Approximate values: calculated results with some random noise added.

For the hole barrier for the MoTe2 monolayer/Zn(0001) interface (remark: this method failed a lab check: a barrier's change between two contacts, against spectra), the approximate r2SCAN+rVV10 with HSE06 band edges value is about 1.05 eV.
[approximate r2SCAN with hybrid band edges] The electron barrier for an a-Al0.8Sc0.2O1.5 gate dielectric on InP (remark: a learned potential made the glass; this method failed its lab check) is 2.9 eV.
Method: approximate DFT-r2SCAN; property: energy relative to the main interface site (in place of Si, in the interior of Si0.25Ge0.75); structure: Ge on (001)-oriented Si0.25Ge0.75 with C occupying Ge or Si lattice sites at the interface (sheet concentration of 1.59×10¹⁴ atoms/cm²) (remark: the alloy is an ordered stand-in); value: 0.10 eV.
For the electron barrier of CuAu(101) in contact with Sr-terminated orthorhombic perovskite-type SrZrO3(010), approximate r2SCAN+rVV10 with HSE06 band edges yields about 3.18 eV.
Approximate r2SCAN+rVV10 with HSE06 band edges puts the electron barrier from the lower sheet into the upper for a SnS/PtTe2 heterobilayer at 1.16 eV.
The binding energy (positive if they attract) (C_N(+1) + Mg_Si(0) + 2 h⁺ → C_N–Mg_Si(+3)) obtained with approximate DFT-HSE06 for a C–Mg defect pair (CN–MgSi) in beta-Si3N4 (P63/m) (remark: C_N–Mg_Si(+3) can rearrange into a lower defect; C_N–Mg_Si can rearrange into a lower defect) is about 1.43 eV.
The value we adopt for the approximate r2SCAN (Ansatz, unrelaxed) segregation energy from the bulk of sample 2 of the contact of amorphous Ti0.33Si0.67 on silicon with Si replaced by As at plane 1, site 1 (4 Si neighbours) is about -0.5 eV.
Method: approximate DFT-r2SCAN; property: lowest energy found relative to the nearest pair (charge +2, 3.3 Å apart); structure: a F–Si defect pair (FO–SiGa) in beta-Ga2O3; value: -0.09 eV.
The approximate DFT-HSE06 result for the binding energy (positive if they attract) (between neutral defects) of N on S's site next to N on S's site in 2H-MoS2 (P63/mmc) is about 0.27 eV.
Approximate r2SCAN with HSE06 band edges predicts the electron barrier for W2B/diamond(001) (remark: this method failed its lab check) to be about 4.3 eV.
